{"formula": "monoclinic MgMnO2", "sg": "C2/m", "case": "neutral oxygen vacancy, O-rich limit", "xc": "ML-r2SCAN", "E_form [eV]": 5.92}
{"formula": "rhombohedral Mg14Cd10Zn3Se26", "sg": "R3m", "case": "neutral cadmium vacancy, Cd-rich limit", "xc": "ML-r2SCAN", "E_form [eV]": 1.35}
{"formula": "orthorhombic BaAg2SnTe4", "sg": "I222", "case": "neutral tin vacancy, Sn-rich limit", "xc": "ML-r2SCAN", "E_form [eV]": 1.72}
{"formula": "cubic V3O", "sg": "Pm-3n", "case": "neutral vanadium vacancy, V-rich limit", "xc": "ML-r2SCAN", "E_form [eV]": 1.82}
{"formula": "rhombohedral Co2ScSnO6", "sg": "R3", "case": "neutral oxygen vacancy, O-rich limit", "xc": "ML-r2SCAN", "E_form [eV]": 4.36}
{"formula": "cubic Ni16S7", "sg": "I-43m", "case": "neutral nickel vacancy, Ni-rich limit", "xc": "ML-r2SCAN", "E_form [eV]": 0.11}
{"formula": "monoclinic MgAlZnAgS4", "sg": "C2/c", "case": "neutral sulfur vacancy, S-rich limit", "xc": "ML-r2SCAN", "E_form [eV]": 3.12}
{"formula": "monoclinic Ba4Ge7", "sg": "C2/m", "case": "neutral germanium vacancy, Ge-rich limit", "xc": "ML-r2SCAN", "E_form [eV]": 0.78}